| Compound | Method | Remark | Predicted Tauc gap [eV] |
|---|---|---|---|
| non-crystalline indium-selenium (62 at.% In and 38 at.% Se) | ML-r2SCAN with HSE06's shift | a learned potential made the glass; this method failed a lab check | 0.47 |
| amorphous Si60Se40 | ML-r2SCAN with HSE06's shift | a learned potential made the glass; this method failed a lab check | 1.73 |
| non-crystalline Zr25.4Ti8.5O62.8N3.3 | ML-r2SCAN with HSE06's shift | a learned potential made the glass; this method failed a lab check | 3.94 |
| non-crystalline Al32.4Li12.6O55 | ML-r2SCAN with HSE06's shift | a learned potential made the glass; this method failed a lab check | 5.55 |
| non-crystalline germanium-antimony-selenium (40 at.% Ge, 27 at.% Sb and 33 at.% Se) | ML-r2SCAN with HSE06's shift | a learned potential made the glass; this method failed a lab check | 0.43 |
| non-crystalline Si21.2Zr10.8Ti6.5O30.8N30.8 | ML-r2SCAN with HSE06's shift | a learned potential made the glass; this method failed a lab check | 3.32 |
| amorphous Nb47Pt40Al13 oxide | ML-r2SCAN with HSE06's shift | a learned potential made the glass; this method failed a lab check | 3.82 |
| non-crystalline Bi28.1Zn15.7Si3.8O26.2N26.2 | ML-r2SCAN with HSE06's shift | a learned potential made the glass; this method failed a lab check | 2.18 |
| non-crystalline tin-arsenic-tellurium-selenium (17 at.% Sn, 8 at.% As, 18 at.% Te and 57 at.% Se) | ML-r2SCAN with HSE06's shift | a learned potential made the glass; this method failed a lab check | 1.00 |
| non-crystalline (Sc0.56Al0.44)2O3 | ML-r2SCAN with HSE06's shift | a learned potential made the glass; this method failed a lab check | 5.67 |
| non-crystalline Si21.2Hf8.9B8.5O38N23.3 | ML-r2SCAN with HSE06's shift | a learned potential made the glass; this method failed a lab check | 4.40 |
| amorphous As6Te68Se26 | ML-r2SCAN with HSE06's shift | a learned potential made the glass; this method failed a lab check | 0.60 |
| non-crystalline Ta13.6Al8.5Nb5.1Hf4.4O68.4 | ML-r2SCAN with HSE06's shift | a learned potential made the glass; this method failed a lab check | 4.53 |
| non-crystalline Al23.5Na9.7B9.3Sr1.8O55.8 | ML-r2SCAN with HSE06's shift | a learned potential made the glass; this method failed a lab check | 5.64 |
| non-crystalline Si16Ta14.8O69.1 | ML-r2SCAN with HSE06's shift | a learned potential made the glass; this method failed a lab check | 5.10 |
| non-crystalline Si20.4Na10.4Ti7.7O61.5 | ML-r2SCAN with HSE06's shift | a learned potential made the glass; this method failed a lab check | 4.62 |
| non-crystalline Na30.7Hf18O51.3 | ML-r2SCAN with HSE06's shift | a learned potential made the glass; this method failed a lab check | 4.71 |
| amorphous Ta9As5Se86 | ML-r2SCAN with HSE06's shift | a learned potential made the glass; this method failed a lab check | 1.43 |
| non-crystalline silicon-tellurium-selenium (51 at.% Si, 28 at.% Te and 21 at.% Se) | ML-r2SCAN with HSE06's shift | a learned potential made the glass; this method failed a lab check | 1.44 |
| amorphous Zn30Sb17Te53 | ML-r2SCAN with HSE06's shift | a learned potential made the glass; this method failed a lab check | 1.01 |
| amorphous Si55Ba34W11 oxide | ML-r2SCAN with HSE06's shift | a learned potential made the glass; this method failed a lab check | 4.89 |
| amorphous tungsten-indium-tin (65 at.% W, 21 at.% In and 14 at.% Sn) | ML-r2SCAN with HSE06's shift | a learned potential made the glass; this method failed a lab check | 2.24 |
| amorphous Zr40Si35P25 oxide | ML-r2SCAN with HSE06's shift | a learned potential made the glass; this method failed a lab check | 5.72 |
| non-crystalline germanium-arsenic-tellurium-selenium (17 at.% Ge, 16 at.% As, 37 at.% Te and 30 at.% Se) | ML-r2SCAN with HSE06's shift | a learned potential made the glass; this method failed a lab check | 0.96 |
| amorphous Te40Hf32Si28 oxynitride with 70% N | ML-r2SCAN with HSE06's shift | a learned potential made the glass; this method failed a lab check | 2.71 |
| non-crystalline Zr17.2Hf11.9Al6O60.4N4.5 | ML-r2SCAN with HSE06's shift | a learned potential made the glass; this method failed a lab check | 4.35 |
| non-crystalline La13.5Hf13.2Zr8.9O64.4 | ML-r2SCAN with HSE06's shift | a learned potential made the glass; this method failed a lab check | 5.32 |
| non-crystalline Al18.6Ge8.7Si6.9Zr2.2O63.6 | ML-r2SCAN with HSE06's shift | a learned potential made the glass; this method failed a lab check | 5.22 |
| non-crystalline germanium-tellurium-sulfur (18 at.% Ge, 10 at.% Te and 72 at.% S) | ML-r2SCAN with HSE06's shift | a learned potential made the glass; this method failed a lab check | 1.83 |
| non-crystalline Si20Al10.8Ca5.6Ba3.6O49.2N10.8 | ML-r2SCAN with HSE06's shift | a learned potential made the glass; this method failed a lab check | 5.49 |
| non-crystalline W-doped HfO2 (11 cation % W) | ML-r2SCAN with HSE06's shift | a learned potential made the glass; this method failed a lab check | 4.29 |
| non-crystalline La24.6Hf4.5Nb4.5Al3.7O62.7 | ML-r2SCAN with HSE06's shift | a learned potential made the glass; this method failed a lab check | 4.77 |